Formula	Symmetry	Method	Estimated electronic band gap [eV]
BaHf10Zn10BIr2Pd2	#115	ML-r²SCAN	0.00
Na2Ta2SeS3	P3m1	ML-r²SCAN	0.74
rhodium niobium tin antimonide Rh2Nb3Sn4Sb2	#164	ML-r²SCAN	0.00
InSi3Sn2Pt	#62	ML-r²SCAN	0.00